Estimates, from a fitted model

Columns: ML-estimated lattice constant a [Å]; ML-estimated Knoop hardness [GPa]; ML-estimated compression modulus [GPa]; ML-estimated average atomic volume [Å³/atom]
rhombohedral Cu3VTeS3 (R3m) = 7.2 3.25 44.5 20.7
hexagonal CsScO2 (P6_3/mmc) = 3.44 5.5 87 17.00
Nd3Co11B2N2 (P6/mmm) = 5.23 9.1 168 12.32
rhombohedral Gd0.92Ce0.08Ni3 (R-3m) = 5.07 5.0 125 14.69
hexagonal Nd0.75La0.25MgGa (P-62m) = 8.2 3.20 58 24.3
rhombohedral RbSr2Ni2F9 (R-3m) = 5.21 2.34 60 14.34
InBi3 (Pm-3m) = 4.67 0.412 40.6 30.8
Te3S (Pm-3m) = 4.81 1.04 22.6 30.2
tetragonal BaMn1.5Fe0.5As2 (I4/mmm) = 4.12 2.81 51 22.6
cubic Cr0.14W0.86 (Im-3m) = 3.56 5.3 294 15.32
cubic Sc0.88V0.12N0.9O0.1 (Fm-3m) = 5.78 18.3 198 11.33
hexagonal Pt1.39Fe0.61Si (P-62m) = 6.5 7.1 213 13.87
LaSb2Pt2C (I4/mmm) = 5.89 4.80 121 20.4
rhombohedral GaCu2SbO6 (R3) = 5.66 7.0 108 11.45
tetragonal Pb4Fe2S4I5 (I4/m) = 8.6 0.84 23.1 30.3
cubic CsNi6H6 (Fm-3) = 7.9 3.69 79 9.96
rhombohedral Sn(Mo3O4)2 (R-3) = 8.8 9.8 147 12.40
cubic TiMn2Ge (Fm-3m) = 5.88 7.5 130 13.58
Te3Cu2 (R-3) = 8.1 2.10 44.0 24.0
cubic Cr0.46W0.54 (Im-3m) = 3.00 5.4 252 13.91
MnCr2Ge (Fm-3m) = 5.28 7.0 122 12.53
hexagonal Ga3Gd10Os (P6_3/mmc) = 8.9 2.56 53 27.1
hexagonal NbTeGa (P6_3/mmc) = 3.74 2.92 60 20.7
tetragonal EuNiAsO (P4/nmm) = 3.95 4.28 70 17.09
hexagonal Ni2Ru3Se (P6_3/mmc) = 5.07 4.58 214 13.41
tetragonal CePt3P0.5Si0.5 (P4mm) = 4.75 5.5 141 17.71
hexagonal BaCaAuO3Br (P-6) = 5.78 3.11 58 19.39
tetragonal LuFe10Mo2 (I4/mmm) = 7.5 8.4 171 13.15
tetragonal Zr2In0.8Al0.2As3 (P-4m2) = 3.94 5.4 94 20.4
BaTi4(CuO4)3 (Im-3) = 7.1 9.8 185 10.57
rhombohedral Rb2HfTeO6 (R3) = 6.9 7.6 135 14.04
tetragonal Si10SnB8Rh18 (P4/mbm) = 7.7 11.4 233 12.08